Estimated by a model fitted to DFT

1. 4H-SiC, P substituting for Si complexed with a Cr interstitial defect: estimated hybrid DFT (HSE06) binding energy of the complex (positive = bound) for Fermi energy at mid-gap -0.33 eV